{"compound": "LiGe2As3", "space_group": "Cmc21", "method": "ML-r²SCAN", "hole polaron binding [meV]": 5.0}
{"compound": "YRu2Ga2", "space_group": "I4/mmm", "method": "ML-r²SCAN", "Young's modulus [GPa]": 88}
{"compound": "SiMo2", "space_group": "Im-3m", "method": "ML-r²SCAN", "lowest plasmon [eV]": 22.9}
{"compound": "Al2CuAu5", "space_group": "Pbam", "method": "ML-r²SCAN", "sunlight absorbed by an opaque piece [%]": 25.0}
{"compound": "iridium(III) sulfide", "space_group": "R-3c", "method": "ML-r²SCAN", "Debye temperature [K]": 411}
{"compound": "Nb6CrRh", "space_group": "I4/mmm", "method": "ML-r²SCAN", "permittivity at 633 nm (ε1)": -10.2}
{"compound": "In0.875Ga0.125P0.6875Sb0.3125/Zn0.9375Hg0.0625Te on a (001) ZnTe substrate", "method": "ML-HSE06 + SOC", "predicted first layer's gap [eV]": 0.512}
{"compound": "AlSn4As5", "space_group": "R3m", "method": "ML-r²SCAN + SOC", "conduction spin splitting [meV]": 0.2}
{"compound": "BaNi2As2", "space_group": "P4_2/mmc", "method": "ML-r²SCAN", "colour CIELAB (L*)": 68.0}
{"compound": "Na4Sr3Si2N6", "space_group": "C2/m", "system": "at 300 K", "method": "ML-r²SCAN", "lattice thermal conductivity in 100 nm grains [W/(m K)]": 2.13}
{"compound": "AgAlO2", "space_group": "P41212", "method": "ML-r²SCAN", "largest longitudinal d [pC/N]": 0.0}
{"compound": "Mg3Sc2Fe6As7", "space_group": "R32", "method": "ML-r²SCAN", "reflectance (650 nm) [%]": 45.8}
{"compound": "HgSbO2Cl", "space_group": "C2/m", "method": "ML-r²SCAN+rVV10", "Young's modulus [GPa]": 51}
{"compound": "NaTl(CN)2", "space_group": "C2", "method": "ML-r²SCAN shifted to the HSE06 gap", "refractive index at 589 nm": 2.09}
{"compound": "ZnAl4Sb4Se", "space_group": "R3m", "method": "ML-r²SCAN", "largest longitudinal e [C/m²]": 0.11}
{"compound": "Sr2ZnKO5", "space_group": "Cmc2_1", "method": "ML-r²SCAN", "highest plasma frequency [eV]": 1.38}